Learned estimates of DFT results for materials that may not exist (not simulated directly):

OsUYO6 (P-31c)
functional: ML-r2SCAN+U shifted to the HSE06 gap
refractive index for 589 nm light polarised parallel to the c-axis: 2.26

CdCuIrH6 (C2)
functional: ML-r2SCAN shifted to the HSE06 gap
refractive index for 589 nm light polarised parallel to the c-axis: 2.59

NaLi6BiO6 (R-3m)
functional: ML-r2SCAN shifted to the HSE06 gap
refractive index for 589 nm light polarised parallel to the c-axis: 1.86

BaCuPO4Br (P2_12_12_1)
functional: ML-r2SCAN shifted to the HSE06 gap
refractive index for 589 nm light polarised parallel to the c-axis: 1.83

Lu4Sr3O9 (R3)
functional: ML-r2SCAN shifted to the HSE06 gap
refractive index for 589 nm light polarised parallel to the c-axis: 1.91

C6H7ClINO4 (P-1)
functional: ML-r2SCAN+rVV10 shifted to the HSE06 gap
refractive index for 589 nm light polarised parallel to the c-axis: 1.82

RuAg2TeO6 (R3)
functional: ML-r2SCAN shifted to the HSE06 gap
refractive index for 589 nm light polarised parallel to the c-axis: 2.78

FeGaO3 (R3c)
functional: ML-r2SCAN+U shifted to the HSE06 gap
refractive index for 589 nm light polarised parallel to the c-axis: 2.18

Rb8GeS6 (Pmn21)
functional: ML-r2SCAN shifted to the HSE06 gap
refractive index for 589 nm light polarised parallel to the c-axis: 1.93

K4PoTe (P4/mmm)
functional: ML-r2SCAN shifted to the HSE06 gap with spin–orbit coupling
refractive index for 589 nm light polarised parallel to the c-axis: 2.19

La2Ca2O5 (P42/m)
functional: ML-r2SCAN shifted to the HSE06 gap
refractive index for 589 nm light polarised parallel to the c-axis: 2.00

KSbP2O8 (P-3)
functional: ML-r2SCAN shifted to the HSE06 gap
refractive index for 589 nm light polarised parallel to the c-axis: 1.67